Output of a DFT surrogate (not simulated directly):

GdB2 deposited on AlN(0001) by ML-r2SCAN with HSE06 band edges (remark: this method failed a lab check; 4f levels left out) -> Φ_Bn 2.72 eV
ScH2 on AlGaN2(10-10) by ML-r2SCAN with HSE06 band edges (remark: this method failed a lab check) -> Φ_Bn 1.59 eV
AgZn deposited on ZnO(000-1) by ML-r2SCAN with HSE06 band edges (remark: this method failed a lab check) -> Φ_Bn 0.25 eV
Zr2Ga deposited on AlN(000-1) by ML-r2SCAN with HSE06 band edges (remark: this method failed a lab check) -> Φ_Bn 1.67 eV
ZrMo2 on AlGaN2(000-1) by ML-r2SCAN with HSE06 band edges (remark: this method failed a lab check) -> Φ_Bn 1.07 eV
TiCu2Al deposited on 6H-SiC(0001) by ML-r2SCAN with HSE06 band edges (remark: this method failed a lab check) -> Φ_Bn 0.99 eV
AuGa on SiGe(110) by ML-r2SCAN with HSE06 band edges (remark: this method failed a lab check) -> Φ_Bn 0.87 eV
Fe2P deposited on 4H-SiC(000-1) by ML-r2SCAN with HSE06 band edges (remark: this method failed a lab check) -> Φ_Bn 1.20 eV
PtSn deposited on diamond(111) by ML-r2SCAN with HSE06 band edges (remark: this method failed a lab check) -> Φ_Bn 4.24 eV
Au5Sn deposited on InAs(110) by ML-r2SCAN with HSE06 band edges (remark: this method failed a lab check) -> Φ_Bn -0.28 eV
YRh5 deposited on AlGaN2(0001) by ML-r2SCAN with HSE06 band edges (remark: this method failed a lab check) -> Φ_Bn 1.97 eV
ScNi on Ga2AsP(110) by ML-r2SCAN with HSE06 band edges (remark: this method failed a lab check) -> Φ_Bn 0.86 eV
SnP3 deposited on F-terminated diamond(110) by ML-r2SCAN with HSE06 band edges (remark: this method failed a lab check) -> Φ_Bn 0.91 eV
Nb5Si3 deposited on AlP(001) by ML-r2SCAN with HSE06 band edges (remark: this method failed a lab check) -> Φ_Bn 0.59 eV
ErH2 deposited on Cd2SeTe(001) by ML-r2SCAN with HSE06 band edges (remark: this method failed a lab check; 4f levels left out) -> Φ_Bn -0.28 eV
RhSb deposited on Si(100) by ML-r2SCAN with HSE06 band edges (remark: this method failed a lab check) -> Φ_Bn 0.62 eV
ScGa deposited on InAlAs2(001) by ML-r2SCAN with HSE06 band edges (remark: this method failed a lab check) -> Φ_Bn 0.30 eV
ErBi deposited on diamond(110) by ML-r2SCAN with HSE06 band edges (remark: this method failed a lab check; 4f levels left out) -> Φ_Bn 4.18 eV
WN deposited on In2AsP(110) by ML-r2SCAN with HSE06 band edges (remark: this method failed a lab check) -> Φ_Bn -0.26 eV
TaRu deposited on F-terminated diamond(110) by ML-r2SCAN with HSE06 band edges (remark: this method failed a lab check) -> Φ_Bn 0.84 eV
ZrCr2 deposited on β-Ga2O3(100) by ML-r2SCAN with HSE06 band edges (remark: this method failed a lab check) -> Φ_Bn 0.23 eV
CuS deposited on c-BN(110) by ML-r2SCAN with HSE06 band edges (remark: this method failed a lab check) -> Φ_Bn 3.13 eV
Pt3Pb deposited on SiGe(110) by ML-r2SCAN with HSE06 band edges (remark: this method failed a lab check) -> Φ_Bn 0.82 eV
YPt2 deposited on F-terminated diamond(100) by ML-r2SCAN with HSE06 band edges (remark: this method failed a lab check) -> Φ_Bn 0.56 eV
TaRh3 deposited on CdSe(10-10) by ML-r2SCAN with HSE06 band edges (remark: this method failed a lab check) -> Φ_Bn -0.06 eV
ZrNi2Ga deposited on Ga2AsP(110) by ML-r2SCAN with HSE06 band edges (remark: this method failed a lab check) -> Φ_Bn 0.96 eV
ScGa3 deposited on SiGe(110) by ML-r2SCAN with HSE06 band edges (remark: this method failed a lab check) -> Φ_Bn 0.60 eV
ZrSi deposited on GaN(0001) by ML-r2SCAN with HSE06 band edges (remark: this method failed a lab check) -> Φ_Bn 0.73 eV
NbPd3 deposited on InAlAs2(001) by ML-r2SCAN with HSE06 band edges (remark: this method failed a lab check) -> Φ_Bn 0.61 eV
Ta2Si deposited on AlP(001) by ML-r2SCAN with HSE06 band edges (remark: this method failed a lab check) -> Φ_Bn 0.58 eV
HfMo2 deposited on β-Ga2O3(001) by ML-r2SCAN with HSE06 band edges (remark: this method failed a lab check) -> Φ_Bn 0.08 eV
Ni2In deposited on O-terminated diamond(100) by ML-r2SCAN with HSE06 band edges (remark: this method failed a lab check) -> Φ_Bn 3.17 eV